{"compound": "As2 Ba1 In4", "space_group": "P4₂/mnm, tetragonal", "method": "ML-DFT-r2SCAN", "unscreened plasma frequency [eV]": 3.40}
{"compound": "Ir2Al3", "space_group": "Immm", "method": "ML-DFT-r2SCAN", "enthalpy of formation [eV per atom]": -0.88}
{"compound": "Cu1 In3 Si2", "space_group": "P3̄m1, trigonal", "method": "ML-DFT-r2SCAN", "K0 [GPa]": 64}
{"compound": "Ti₂CCl₂/single-layer MoSSe (Se side down)", "method": "ML-r2SCAN+rVV10 with HSE06 band edges", "remark": "this method failed a lab check", "Schottky barrier to the conduction band [eV]": 1.10}